Properties predicted by machine learning for real and hypothetical materials (not first-principles results)

When KIn(CN2)2 (I422) is calculated with ML-r2SCAN, the mean electron mass is 0.65 m_e.

When RbPd2Zn3 (P6/mmm) is calculated with ML-r2SCAN, the phonon-limited resistivity at 300 K is 18.1 μΩ cm.

We ran ML-r2SCAN+rVV10 with HSE06 band edges on the V_Te defect in Bi2Te2S (R-3m) (at the allowed chemical potentials that minimize its formation energy) (remark: further charges may be stable) and found that its formation energy with Fermi level in mid gap is 0.90 eV.

We ran ML-r2SCAN+rVV10 with HSE06 band edges on Al on Cs's site in Cs4Al2S5 (P-1) (in the growth that favours it most) (remark: further charges may be stable) and found that its formation energy with Fermi level in mid gap is 2.03 eV.

We ran ML-r2SCAN+rVV10 on the V_S[0] defect in NbMnS5 (Cmcm) (S-rich conditions) and found that its defect formation energy is 0.54 eV.

We ran ML-GW (G0W0@HSE06) on MgGa2Te4 (I-42m) and found that its estimated band gap is 1.73 eV.

When hexagonal Tb(0001) on monoclinic TaSe3(001) is calculated with ML-r2SCAN+rVV10 (remark: this method failed a lab check), the work of separation is 3.00 J/m².

We ran ML-r2SCAN+rVV10 with HSE06 band edges on F on S's site in BaAgSF (P4/nmm) (in the growth that favours it most) (remark: further charges may be stable) and found that its formation energy with Fermi level in mid gap is 1.82 eV.

When Eu8Ti7TaPt24 (R3) is calculated with ML-r2SCAN, the bulk modulus is 147 GPa.

When glassy Al0.58Si0.26Mg0.16O1.55 is calculated with ML-r2SCAN+rVV10 (remark: a learned potential made the glass), the formation energy is -3.11 eV/atom.

When glassy Si0.63Se0.26Ge0.11 is calculated with ML-r2SCAN with HSE06's shift (remark: a learned potential made the glass; this method failed a lab check), the estimated Tauc gap is 1.32 eV.

When the (110) face of Zn2PoO5 (Imm2) (from the bulk band edges) is calculated with ML-HSE06, the ionization energy is 7.75 eV.